Machine-learning estimates for materials that may not exist (not simulated directly):

ML-DFT-r2SCAN run on B₆Hf₅ [Cmmm] finished: absorption of a small sphere in water (400 to 700 nm) = 14.6 μm²/μm³
ML-DFT-r2SCAN run on Ca9Al4Ga2Ni12 [I4mm] finished: absorption of a small sphere in water (400 to 700 nm) = 25.0 μm²/μm³